Rough figures, taken from calculations and perturbed at random

ferroelectric orthorhombic HfO$_{2}$, Sc$_\text{Hf}$-Sr$_\text{Hf}$
functional: approximate HSE
transition level below conduction band (-1/-3): 4.01 eV